A machine-learned model estimated all of the following values to approximate the stated functional; they are not calculations or measurements. Some random noise has been added.

With surrogate HSE06, the binding energy (neutral pair relative to its separate neutral parts, positive if bound) for a complex of the H-on-Se substitution and Ta occupying one Mo site at nearest-neighbour separation in monolayer MoSe2 is 0.56 eV.
In the surrogate HSE06 description of Mo at an interstitial site in the first coordination shell of Ti on the Zn sublattice in wurtzite ZnO, the binding energy (neutral pair relative to its separate neutral parts, positive if bound) is 0.5 eV.
Estimated pair binding energy for a complex of one Ni atom in an interstitial position and substitutional Ge on the In site at nearest-neighbour separation in zinc-blende InP (remark: all defects neutral) (surrogate HSE06): 0.4 eV.
This section concerns a defect pair in cubic BN with As on the N sublattice next to an interstitial Nb atom, whose pair binding energy (neutral charge states, negative if unbound) in surrogate HSE06 is 1.13 eV.
For the binding energy (drop in energy from two distant neutral defects to one neutral pair) for zinc-blende InP containing Sn on the In sublattice and the Cd_In substitutional defect as nearest neighbours, the surrogate HSE06 value is 1.89 eV.
Surrogate HSE06 | a pair of adjacent defects in CdTe (F-43m) comprising one Re atom in place of a host Cd atom and one Na atom in an interstitial position | neutral-pair binding energy (positive when the pair is more stable than its separate neutral parts) | about 0.49 eV
Estimated pair binding energy (neutral charge states, negative if unbound) for a vacancy on the N sublattice in GaN after capturing a single Ag interstitial (surrogate HSE06): 4.2 eV.
According to surrogate HSE06, the neutral-state binding energy for anatase TiO2 containing a vacant Ti site and Cr at an interstitial site as nearest neighbours equals 8.20 eV.
At the surrogate HSE06 level, the neutral complex binding energy for H occupying one O site and the Ti_i defect on neighbouring sites in wurtzite ZnO is 1.1 eV.
